{"compound": "CdAs2", "space_group": "I4122", "system": "at 300 K", "method": "ML-r²SCAN", "kL (no isotope scattering) [W/mK]": 3.5}
{"compound": "calcium zirconium sulfide", "space_group": "No. 62", "system": "point defect La_Ca", "method": "ML-r2SCAN with HSE06 band edges", "remark": "further charges may be stable", "donor level (1+/0) above Ev [eV]": 2.05}
{"compound": "amorphous Si72Ge11Ni12O5 at 2.610 g/cm³", "method": "ML-r²SCAN", "remark": "a learned potential made the glass", "DC dielectric constant": 19.1}
{"compound": "amorphous (Nb2O5)0.375(GeO2)0.438(Ta2O5)0.188", "method": "ML-r2SCAN+rVV10", "remark": "a learned potential made the glass", "Young's modulus of elasticity [GPa]": 67}
{"compound": "Tl3Ti on amorphous Al2O3", "method": "ML-r²SCAN", "remark": "a learned potential made the glass; this method failed a lab check", "effective workfunction Φ_eff [eV]": 3.77}
{"compound": "PaNa2Se3(0 1 0) surface", "space_group": "No. 12", "method": "ML-r²SCAN", "surface energy [J/m^2]": 0.45}
{"compound": "β-strontium imide", "system": "point defect C_N", "method": "ML-HSE", "remark": "further charges may be stable", "acceptor level (0/1-) above Ev [eV]": 1.60}
{"compound": "In2O3(110)/trigonal Si3N4(10-10) junction, coincidence cell 2", "method": "ML-r2SCAN+rVV10 with HSE06 band edges", "valence band offset ΔEv (positive if lower in Si3N4) [eV]": -1.55}